Properties predicted by machine learning for real and hypothetical materials:

When non-crystalline Sc74N26 (at.%, mass density 2.535 g cm⁻³) is calculated with ML-r2SCAN+rVV10 (remark: a learned potential made the glass), the bond length averaged over all bonds is 2.532 Å.
We ran ML-r2SCAN+rVV10 on non-crystalline B2O3–SiO2–Al2O3 (40.2 mol% B2O3, 42.5 mol% SiO2, 17.3 mol% Al2O3) (remark: a learned potential made the glass) and found that its bond length averaged over all bonds is 1.541 Å.
We ran ML-r2SCAN+rVV10 on non-crystalline Ge33Te11Se30S26 (at.%) (remark: a learned potential made the glass) and found that its bond length averaged over all bonds is 2.366 Å.
When non-crystalline Al2O3–SiO2–HfO2–P2O5 (35.7 mol% Al2O3, 32.2 mol% SiO2, 28 mol% HfO2, 4.2 mol% P2O5) is calculated with ML-r2SCAN+rVV10 (remark: a learned potential made the glass), the bond length averaged over all bonds is 1.837 Å.
We ran ML-r2SCAN+rVV10 on non-crystalline SiO2–B2O3–Li2O–Al2O3 (69.3 mol% SiO2, 10.5 mol% B2O3, 11.1 mol% Li2O, 9.2 mol% Al2O3) (remark: a learned potential made the glass) and found that its bond length averaged over all bonds is 1.676 Å.
We ran ML-r2SCAN+rVV10 on non-crystalline Al2O3–HfO2–TiO2 (65.3 mol% Al2O3, 18.2 mol% HfO2, 16.5 mol% TiO2) (remark: a learned potential made the glass) and found that its bond length averaged over all bonds is 1.871 Å.
We ran ML-DFT (r2SCAN) on non-crystalline Y44W15Si11B30 (at.%) (remark: a learned potential made the glass) and found that its bond length averaged over all bonds is 2.995 Å.
When non-crystalline Te83Se17 (at.%) is calculated with ML-r2SCAN+rVV10 (remark: a learned potential made the glass), the bond length averaged over all bonds is 2.775 Å.